## tetragonal Sn₂C₂F [I4/mmm]
ML-r2SCAN results
bulk resistivity at room temperature: 20 μΩ cm

## monoclinic intermetallic PaNiAg₄ [P2/m]
ML-r2SCAN results
bulk resistivity at room temperature: 23 μΩ cm

## Zn3GaN [Pm-3m]
ML-PBEsol results
bulk resistivity at room temperature: 20 μΩ cm

## V3CrMn [Cmcm]
ML-PBEsol+SOC results
bulk resistivity at room temperature: 18 μΩ cm

## tetragonal strontium niobium palladium oxide Sr₃Nb₄Pd₇O₁₇ [I4/mmm]
ML-PBEsol results
bulk resistivity at room temperature: 26 μΩ cm

## hexagonal intermetallic Ag₃AuZn₃ [P6̄m2]
ML-PBEsol results
bulk resistivity at room temperature: 6 μΩ cm

## hexagonal copper rhodium germanide CuRhGe [P6̄m2]
ML-r2SCAN results
bulk resistivity at room temperature: 14 μΩ cm

## orthorhombic La₁₀Tl₂Ge₄Pd₁₅ [Fmmm]
ML-r2SCAN results
bulk resistivity at room temperature: 114 μΩ cm

## Hf6NiGa2 [P-62m]
ML-PBEsol+SOC results
bulk resistivity at room temperature: 62 μΩ cm

## Y8Sc16Cr2InTe8S4 [P-6m2]
ML-r2SCAN results
bulk resistivity at room temperature: 130 μΩ cm

## orthorhombic zirconium ruthenium hydride ZrRuH₃ [Cmcm]
ML-PBEsol+SOC results
bulk resistivity at room temperature: 29 μΩ cm

## tetragonal intermetallic Yb₃Tl₅Pd₂₂ [I4/m]
ML-r2SCAN results
bulk resistivity at room temperature: 28 μΩ cm

## tetragonal intermetallic ScZn₂In [P4/mmm]
ML-PBEsol results
bulk resistivity at room temperature: 13 μΩ cm

## hexagonal intermetallic ZrZnY [P6̄m2]
ML-PBEsol+SOC results
bulk resistivity at room temperature: 83 μΩ cm

## cubic intermetallic Dy₂CuAu [Fm3̄m]
ML-PBEsol results
bulk resistivity at room temperature: 24 μΩ cm

## trigonal sodium calcium telluride Na₅Ca₂Te [P3̄m1]
ML-r2SCAN results
bulk resistivity at room temperature: 9 μΩ cm